Estimated by a model fitted to DFT

| Formula | Functional | Remark | Ideal work of separation [J m⁻²] |
|---|---|---|---|
| Ca (111)/ThNi₂ (0001) junction | ML-estimated r2SCAN+rVV10 | - | 3.07 |
| Pm-3m HfIr3(100) on I4/mmm Tb2O2Te(103) | ML-estimated r2SCAN+rVV10 | this method failed a lab check: work of separation | 2.22 |
| Pt₂Si₃ (0001)/Al₄C₃ (0001) junction | ML-estimated r2SCAN+rVV10 | this method failed a lab check: work of separation | 1.58 |
| R-3 BiI3(0001) on Pnma YCuS2(100) | ML-estimated r2SCAN+rVV10 | - | 0.28 |
| Ti₂N (110)/Tc (0001) junction | ML-estimated r2SCAN+rVV10 | - | 4.46 |
| PrOCl (001)/PdS₂ (001) junction | ML-estimated r2SCAN+rVV10 | - | 0.37 |
| Cmce CoGe2(110) on 6H SiC(0001)B | ML-estimated r2SCAN+rVV10 | this method failed a lab check: work of separation | 3.29 |
| P21/m HfSe3(001) on I-42m Cu2ZnGeSe4(001) | ML-estimated r2SCAN+rVV10 | - | 0.35 |
| Mo₂C (010)/Zn (0001) junction | ML-estimated r2SCAN+rVV10 | - | 2.96 |
| I4/mmm TiAl3(101) on I41md TaP(001) | ML-estimated r2SCAN+rVV10 | - | 4.06 |
| Hf (0001) on CaO (001) (rock salt structure) | ML-estimated r2SCAN+rVV10 | this method failed a lab check: a work of adhesion's change between two substrates | 1.03 |
| Pm-3m Ba3SnO(111) on P63/mmc Nb4AlC3(0001) | ML-estimated r2SCAN+rVV10 | - | 2.09 |
| P6/mmm ThNi2(10-11) on Pnma TcP3(100) | ML-estimated r2SCAN+rVV10 | this method failed a lab check: work of separation | 3.21 |
| Nb₃B₂ (111)/Ru (101̄0) junction | ML-estimated r2SCAN+rVV10 | - | 5.88 |
| P63/mmc Ti2AlN(0001) on P4/mmm BaNb4O6(001) | ML-estimated r2SCAN+rVV10 | - | 2.55 |
| PdTe (101̄0)/SrSnO₃ (001) junction | ML-estimated r2SCAN+rVV10 | this method failed a lab check: work of separation | 0.57 |
| VRh₃ (100)/SrMoO₄ (001) junction | ML-estimated r2SCAN+rVV10 | this method failed a lab check: work of separation | 1.91 |
| Y (0001) on WO₃ (001) (monoclinic tungsten trioxide structure) | ML-estimated r2SCAN+rVV10 | this method failed a lab check: a work of adhesion's change between two substrates | 3.85 |
| Mg (101̄1)/ZrSiS (001) junction | ML-estimated r2SCAN+rVV10 | - | 0.97 |
| CoSi (110)/Pd (110) junction | ML-estimated r2SCAN+rVV10 | - | 4 |
| Imma Ca3GeO(110) on R-3m YOF(01-12) | ML-estimated r2SCAN+rVV10 | - | 1.03 |
| R-3m CdCN2(01-12) on R3m Sb2TeSe2(0001) | ML-estimated r2SCAN+rVV10 | - | 0.37 |
| P63/mmc V2AlC(0001) on P42/mnm GeO2(101) | ML-estimated r2SCAN+rVV10 | this method failed a lab check: work of separation | 4.64 |
| Cmcm Pd3S(110) on P21/c Pt5Se4(001) | ML-estimated r2SCAN+rVV10 | - | 1.99 |
| I4/mmm Pt2Si(112) on P-3m1 ZrTe2(0001) | ML-estimated r2SCAN+rVV10 | - | 0.78 |
| La₂BiO₂ (101)/WSi₂ (001) junction | ML-estimated r2SCAN+rVV10 | - | 1.66 |
| YB₁₂ (111)/MgB₄ (001) junction | ML-estimated r2SCAN+rVV10 | this method failed a lab check: work of separation | 3.93 |
| Hf₂S (0001)/Ni₃S₂ (213̄1) junction | ML-estimated r2SCAN+rVV10 | - | 3.74 |
| P-3m1 Ag2F(10-10) on I-42d CuInS2(110) | ML-estimated r2SCAN+rVV10 | this method failed a lab check: work of separation | 1.21 |
| Fm-3m CoSi2(111) on I4/mmm Sr3Ti2O7(001) | ML-estimated r2SCAN+rVV10 | this method failed a lab check: work of separation | 1.08 |
| P63/mmc Lu(10-11) on Pnma PdGe(111) | ML-estimated r2SCAN+rVV10 | - | 3.93 |
| Pt (111)/AuBr (001) junction | ML-estimated r2SCAN+rVV10 | this method failed a lab check: work of separation | 0.65 |